Learned estimates of DFT results for possibly hypothetical materials (not simulated directly).

ML-r²SCAN with HSE06's shift gives amorphous Hf76Ca24 oxide (remark: a learned potential made the glass; this method failed a lab check) an estimated E$_g$ (Tauc) of 5.6 eV.

ML-r²SCAN with HSE06's shift predicts that amorphous Ge47B41La12 oxide (remark: a learned potential made the glass; this method failed a lab check) has an estimated E$_g$ (Tauc) of 5.5 eV.

ML-r²SCAN with HSE06's shift predicts that amorphous Si-Al-O-N (cation ratio Si:Al = 72:28, N/(N+O) = 0.63) (remark: a learned potential made the glass; this method failed a lab check) has an estimated E$_g$ (Tauc) of 5.0 eV.

ML-r²SCAN with HSE06's shift predicts that amorphous Ag–Sb–Te–Se (15 at.% Ag, 22 at.% Sb, 19 at.% Te and 44 at.% Se) (remark: a learned potential made the glass; this method failed a lab check) has an estimated E$_g$ (Tauc) of 0.8 eV.

ML-r²SCAN with HSE06's shift predicts that amorphous Si-Al-O-N (cation ratio Si:Al = 65:35, N/(N+O) = 0.19) (remark: a learned potential made the glass; this method failed a lab check) has an estimated E$_g$ (Tauc) of 5.8 eV.

ML-r²SCAN with HSE06's shift predicts that amorphous Al45Mo41B14 oxide (remark: a learned potential made the glass; this method failed a lab check) has an estimated E$_g$ (Tauc) of 4.2 eV.

ML-r²SCAN with HSE06's shift gives amorphous Nb73Zr27 oxide (remark: a learned potential made the glass; this method failed a lab check) an estimated E$_g$ (Tauc) of 4.2 eV.

ML-r²SCAN with HSE06's shift predicts that amorphous Sb49Zn51 (remark: a learned potential made the glass; this method failed a lab check) has an estimated E$_g$ (Tauc) of 0.7 eV.